Learned estimates of DFT results for known or invented materials

Calculations on C8H6N2O2 (P-1) with ML-r2SCAN yield a static dielectric constant of 4.31.

With ML-HSE06 + spin-orbit coupling, we obtain for a GaSb/InSb0.5P0.5 heterostructure on In0.5625Al0.4375As(110) (remark: this method failed a lab check) a band offset VBM(GaSb) − VBM(InP0.5Sb0.5) of 0.32 eV.

Calculations on single-layer phosphorene supported on Pt(110) with ML-r2SCAN+rVV10 with HSE06 band edges (remark: this method failed a lab check) yield a ΦBn of 0.42 eV.

With ML-r2SCAN+U+rVV10, we obtain for Cl4F2Rb2V (C2/m) a mh* of 9.6 m₀.

With ML-r2SCAN with HSE06 band edges, we obtain for substitutional copper on the gallium site (CuGa) in ordered Ga0.75Al0.25As (P-43m) (at the allowed chemical potentials that minimize its formation energy) (remark: further charges may be stable) a formation energy with the Fermi level at midgap of 0.74 eV.

Calculations on Co4YBi2AlO12 (P-1) with ML-r2SCAN+rVV10 yield a bulk modulus of 162 GPa.

With ML-r2SCAN+rVV10 with HSE06 band edges, we obtain for P-3m1 CaI2(0001) on Cmcm La3TaO7(001) a band offset VBM(CaI2) − VBM(La3TaO7) of -0.88 eV.

With ML-r2SCAN, we obtain for NiO2Zn (I-42d) a static dielectric constant of 9.5.

Calculations on Ge(001) covered by Sc with ML-r2SCAN with HSE06 band edges (remark: this method failed a lab check) yield a ΦBn of 0.19 eV.

Calculations on a trirutile ZnSb2O6(100)/cubic SrTiO3(100) junction with ML-r2SCAN+rVV10 with HSE06 band edges yield a band offset VBM(ZnSb2O6) − VBM(SrTiO3) of -1.11 eV.

With ML-r2SCAN, we obtain for AgSiY (P-1) a modulus of rigidity (G) of 51 GPa.

With ML-r2SCAN, we obtain for SnMoO4 (P21/c) a formation energy of -1.96 eV atom⁻¹.

Calculations on the (01-12) surface of LaY2Ni9 (R-3m) with ML-r2SCAN yield a work function Φ of 3.57 eV.

With ML-r2SCAN+rVV10, we obtain for monolayer PdSe2 on ZrC(100) an unrelaxed work of adhesion of 1.30 J m⁻².

Calculations on crystalline Hf3TaN4 in contact with amorphous Al2O3, interfacial oxygen 4.5 nm⁻² with ML-r2SCAN (remark: a learned potential made the glass) yield an unrelaxed W_sep of 4.70 J m⁻².

With ML-r2SCAN+rVV10, we obtain for I4Sc2Te (C2/m) a mh* of 0.83 m₀.